Ge2Ga3 (space group Pnma)
functional: ML-r2SCAN+rVV10
estimated band gap: 0.00 eV

Zr3Sc9Au2 (space group I4/m)
functional: ML-r2SCAN+rVV10
E_f: -0.21 eV/atom

InOs on amorphous Al2O3
functional: ML-r²SCAN
remark: a learned potential made the glass
work per unit area to separate the interface without relaxation: 0.47 J m-2

amorphous Ti54Ca31Y15 oxide
functional: ML-r2SCAN+rVV10
remark: a learned potential made the glass
E-modulus: 101 GPa